ML-r2SCAN+U shifted to the HSE06 gap predicts that sodium cobalt oxide (NaCoO2) (R-3m) has a refractive index n_c at 589 nm of 2.02.
ML-r2SCAN shifted to the HSE06 gap gives Sr4V4O11 (P21) a refractive index n_c at 589 nm of 2.60.